{"compound": "Mg2SnGeSb4", "space_group": "I-4, #82", "method": "ML-HSE06 hybrid DFT", "formation energy [eV/atom]": -0.16}
{"compound": "MnIrAl5", "space_group": "P4/mmm", "system": "neutral Mn vacancy, Mn-rich", "method": "ML-r2SCAN meta-GGA", "E_form [eV]": 0.80}
{"compound": "junction between In0.0625Al0.9375As0.625Sb0.375 and In0.9375Ga0.0625As0.3125P0.6875, coherently strained to (001)-oriented In0.65Ga0.35As", "method": "ML-HSE06+SOC", "remark": "this method failed a lab check", "valence band lineup (first layer measured from the second layer) [eV]": 0.23}
{"compound": "non-crystalline Si0.78Ta0.22O1.93N0.12", "method": "ML-r2SCAN meta-GGA", "remark": "a learned potential made the glass", "per-atom formation energy [eV/atom]": -2.77}
{"compound": "Rb2Zr6O13", "space_group": "C2/m, #12", "method": "ML-r2SCAN meta-GGA", "conduction-band effective mass [m₀]": 3.4}
{"compound": "Ti3CrN", "space_group": "Cmcm, #63", "method": "ML-r2SCAN meta-GGA", "plasma frequency ωp [eV]": 2.18}
{"compound": "Rh(111) on HfC(001) (rock salt structure)", "method": "ML-r2SCAN+rVV10", "remark": "this method failed a lab check", "ideal work of separation (W_sep) [J/m²]": 3.62}
{"compound": "BaP3", "space_group": "C2/m, #12", "system": "H_i center, in the growth that favours it most", "method": "ML-r2SCAN+rVV10 with HSE06 band edges", "remark": "further charges may be stable", "formation energy ΔEf with the Fermi level at the center of the bandgap [eV]": 1.06}
{"compound": "IrNi2PtB", "space_group": "P-43m, #215", "method": "ML-r2SCAN meta-GGA", "plasma frequency ωp [eV]": 3.83}
{"compound": "monolayer ZrS2 on 1T-TaS2", "method": "ML-r2SCAN+rVV10", "unrelaxed work of separation W_sep [J/m²]": 0.25}
{"compound": "amorphous Si0.6Dy0.4O1.54N0.17 on monolayer WSe2", "method": "ML-r2SCAN with hybrid band edges", "remark": "a learned potential made the glass; this method failed a lab check; 4f levels left out", "conduction band lineup (insulator measured from the semiconductor) [eV]": 2.06}
{"compound": "CaZn8Cu2Ag6Pt", "space_group": "Cm, #8", "method": "ML-r2SCAN meta-GGA", "plasma frequency ωp [eV]": 5.72}
{"compound": "(001) ordered SrTe1.5S1.5 surface", "space_group": "P-42_1m, #113", "method": "ML-r2SCAN meta-GGA", "γ_surf [J/m²]": 0.28}
{"compound": "Rh(001) deposited on Na2O(111)", "method": "ML-r2SCAN+rVV10 with HSE06 band edges", "Schottky barrier Φn [eV]": 2.52}
{"compound": "SmZn2Ga2", "space_group": "I4/mmm, #139", "method": "ML-r2SCAN meta-GGA", "bulk modulus B [GPa]": 88}
{"compound": "amorphous In83Au17 oxide", "method": "ML-r2SCAN+rVV10", "remark": "a learned potential made the glass", "ρ [g/cm³]": 7.26}
{"compound": "non-crystalline Se51As35Si14", "method": "ML-r2SCAN+D3", "remark": "a learned potential made the glass", "estimated band gap Eg excluding band-tail states [eV]": 1.86}
{"compound": "non-crystalline S80Ga13Sb7", "method": "ML-HSE06 hybrid DFT", "remark": "a learned potential made the glass", "estimated band gap Eg excluding band-tail states [eV]": 2.10}
{"compound": "CdIn2PtPbO6", "space_group": "Cmmm, #65", "method": "ML-r2SCAN meta-GGA", "remark": "without LO-TO splitting", "top zone-centre optical mode [cm⁻¹]": 630}
{"compound": "(10-10) YAgO2 surface", "space_group": "P6_3/mmc, #194", "method": "an ML model of the study of adsorption in HSE06+D4 (starting from r2SCAN's structures)", "HSE06-D4 adsorption energy of CO [eV]": -0.43}
{"compound": "Cd12Zn4Se15S", "space_group": "R3m, #160", "system": "V_Cd center", "method": "ML-HSE06 hybrid DFT", "remark": "further charges may be stable", "E(0/1−) - E_VBM [eV]": 0.70}
{"compound": "TmAg2Ga", "space_group": "Fm-3m", "method": "ML-r2SCAN meta-GGA", "remark": "4f levels left out", "estimated energy gap [eV]": 0.00}
{"compound": "NaGe2PdF9", "space_group": "Immm", "method": "ML-r2SCAN meta-GGA", "conduction-band effective mass [m₀]": 3.3}
{"compound": "non-crystalline Hf0.87W0.07Mg0.06O0.8N0.8", "method": "ML-r2SCAN meta-GGA", "remark": "a learned potential made the glass", "DC dielectric constant": 24.4}